Estimates for ideal, clean interfaces

Within surrogate r2SCAN+rVV10, Pm-3n Nb3Au (100) with a Pm-3m AuZn (100) overlayer is found to have a work of separation of 3.63 J/m².
Within surrogate r2SCAN+rVV10, P-3m1 Ge2As2Te5 (0001) with a Fm-3m YH2 (111) overlayer (remark: this method failed a lab check: work of separation) is found to have a work of separation of 1.06 J/m².